Estimates, from a fitted model

For each compound: ML-estimated bulk modulus B [GPa]; ML-estimated thermal conductivity [W/mK]; ML-estimated enthalpy of formation from the elements [eV/atom]
Ir₅Sb₂ (No. 185), 237 8.6 -0.10
NiO₂S₂Sr₂Zn₂, 73 2.31 -1.82
AgI₅Te, 12.4 0.377 -0.17
PH4As4O6Br, 20.4 1.52 -1.00
Ca2TiSnO6 (Fm-3m), 162 3.54 -3.00
Al₂O₁₂Si₃Zn₃ (No. 230), 179 3.88 -2.87
NSnTi₂, 161 24.8 -1.15
CMn₂Mo₃, 222 14.1 -0.11
ZnH2, 23.2 5.01 0.04
C₂Fe, 225 47.7 0.31
AlB3O6, 115 10.5 -2.89
Zn3Sb0.995Bi0.995S0.002Te0.008, 52 1.63 -0.07
HfTaVZr, 118 15.4 -0.05
AlLi₄N₃, 86 7.2 -0.85
Mg0.05Be0.95O (Fm-3m), 206 47.9 -3.11
Al₀.₈Mn₁.₂Ni, 117 15.3 -0.34
Mn₀.₀₁BIr₀.₉₉, 295 27.6 -0.25
LuS₄Sb, 45.7 1.70 -1.04
Cd2Ir2O7, 200 4.61 -1.05
Y₁₁.₉₈Ho₀.₀₂Cu₆Pb, 58 1.97 -0.31
BaFeAsF, 62 2.85 -1.95
V₀.₂Mn₁.₈Sb, 66 2.61 -0.17
Mn0.23Fe0.77Al2O4, 206 6.7 -2.97
KAlGeO4, 53 3.06 -2.62
C₆Ni, 176 49.3 0.28
HfNbZr₀.₉₄Sm₀.₀₆Ta, 120 15.4 -0.06
GeO₃Tl₂, 29.3 1.51 -1.32
As₄Nb₅ (No. 87), 127 7.9 -0.65
BSi₃Ta₅, 235 18.7 -0.64
BiO₅SrV, 49.6 1.74 -2.41
CuLaO₄, 96 3.60 -1.82
In₄O₅, 144 8.7 -1.77